a-Co–In–Nb (66 at.% Co, 21 at.% In and 13 at.% Nb) by ML-r²SCAN (remark: a learned potential made the glass) → mass per unit volume 8.80 g/cm³
non-crystalline Si0.59Hf0.24Y0.17Ox by ML-r2SCAN+rVV10 (remark: a learned potential made the glass) → mass per unit volume 4.40 g/cm³
non-crystalline Al0.59Zn0.28Te0.13Ox by ML-r2SCAN+rVV10 (remark: a learned potential made the glass) → mass per unit volume 4.16 g/cm³
non-crystalline hafnium silicon oxide (Si/(Hf+Si) = 0.17) by ML-r2SCAN+rVV10 (remark: a learned potential made the glass) → mass per unit volume 8.26 g/cm³